Hf2Fe3Al (P63/mmc), (20-21) surface
functional: ML-r2SCAN meta-GGA
workfunction: 3.94 eV